Estimated by a model fitted to DFT

a film of Lu(10-10) on TbN(100) was studied in ML-r²SCAN+rVV10 (remark: this method failed a lab check: work of separation), where its work of interfacial separation equals 2.5 J m-2.
a film of MoO3(100) on tetragonal BaTiO3(110) was studied in ML-r²SCAN+rVV10, where its work of interfacial separation equals 0.4 J m-2.
Within ML-r²SCAN+rVV10, Pm-3n W(100) on Fm-3m HfB12(100) is found to have a work of interfacial separation of 7.3 J m-2.
P63/mmc Zr2N2S(0001) on P-3m1 HfS2(0001) was studied in ML-r²SCAN+rVV10, where its work of interfacial separation equals 0.7 J m-2.
F-43m NiMnSb(110) on R-3m B6P(10-11) was studied in ML-r²SCAN+rVV10 (remark: this method failed a lab check: work of separation), where its work of interfacial separation equals 2.8 J m-2.
Within ML-r²SCAN+rVV10, a film of tetragonal MoO2(001) on SrNiF6(10-10) (remark: this method failed a lab check: work of separation) is found to have a work of interfacial separation of 2.2 J m-2.
Within ML-r²SCAN+rVV10, a film of Na3Sb(10-10) on HfS2(0001) is found to have a work of interfacial separation of 0.4 J m-2.
Within ML-r²SCAN+rVV10, Fm-3m Ni(100) on C2/m In2Ge2O7(110) (remark: this method failed a lab check: work of separation) is found to have a work of interfacial separation of 1.8 J m-2.